Surrogate-model predictions

Cu(100) grown on Ge2ON2(010) was studied in ML-predicted r2SCAN+rVV10 (remark: this method failed a lab check: work of separation), where its interfacial work of separation equals 2 J/m².
Ta2Se3(10-1) grown on Mg(10-10) was studied in ML-predicted r2SCAN+rVV10, where its interfacial work of separation equals 0.69 J/m².
NbP(101) grown on As2Te3(201) was studied in ML-predicted r2SCAN+rVV10 (remark: this method failed a lab check: work of separation), where its interfacial work of separation equals 1.25 J/m².
Within ML-predicted r2SCAN+rVV10, LaNi2(110) grown on Mn2Au(001) is found to have an interfacial work of separation of 2.96 J/m².